MgCd2In2 in Imm2, #44, In–Mg antisite pair, charge: 0
functional: ML-r2SCAN meta-GGA
close anti-site pair energy: 0.12 eV

TaWO5 in C2/c, #15, (11-1) surface, from the bulk band edges
functional: ML-r2SCAN+U
ionization potential (IP): 6.74 eV

MgZnP2Se2S7 in R3, at 300 K
functional: ML-r2SCAN meta-GGA
lattice thermal conductivity κ_pure of isotopically pure material: 1.62 W/m·K

P4ON6 in Pnnm, #58, Cl_O
functional: ML-r2SCAN with HSE06 band edges
remark: further charges may be stable
charge-state transition level (+/0) referenced to the VBM: 2.75 eV

Ra2ZnReO6 in Fm-3m, #225
functional: ML-r2SCAN meta-GGA
incompressibility: 135 GPa

Pnma CaSnO3(100)/F-43m YNiBi(110)
functional: ML-r2SCAN+rVV10 with HSE06 band edges
VBO (film − the substrate): -3.91 eV

melt-quenched amorphous N-Zr-O (37 at.% Zr and 10 at.% O, balance N, density 1.826 g/cm³)
functional: ML-r2SCAN+rVV10
remark: a learned potential made the glass
elastic modulus (E): 135 GPa

interface of ZnS0.375Se0.3125Te0.3125 with AlAs0.4375Sb0.5625 on InP(001)
functional: ML-HSE06+SOC
remark: this method failed a lab check
VBO (first layer − the second layer): -0.61 eV

Ta2WO7 in P21/c, #14
functional: ML-r2SCAN+U+rVV10
heat of formation: -2.80 eV/atom

BaCa2Y10Sn9Au2 in P-4m2, #115
functional: ML-r2SCAN meta-GGA
G: 33.1 GPa

Pt3Sn on BP(110)
functional: ML-r2SCAN with HSE06 band edges
remark: this method failed a lab check
φBn: 1.20 eV

amorphous Al66Sc22Si12 oxide
functional: ML-r2SCAN+rVV10
remark: a learned potential made the glass
material density: 3.19 g/cm^3

melt-quenched amorphous Te-Sb-Se (27 at.% Sb and 18 at.% Se, balance Te)
functional: ML-r2SCAN+D3
remark: a learned potential made the glass
predicted bandgap energy with band tails omitted: 0.94 eV

Na2RhH5 in Pnma, #62
functional: ML-r2SCAN meta-GGA
hole effective mass: 11.9 mₑ

P213 ZrOS(110) with a Fm-3m Pb(100) overlayer
functional: ML-r2SCAN+rVV10
remark: this method failed a lab check
separation work: 0.56 J/m²

V5Si3Sn in C2, #5
functional: ML-r2SCAN meta-GGA
incompressibility: 168 GPa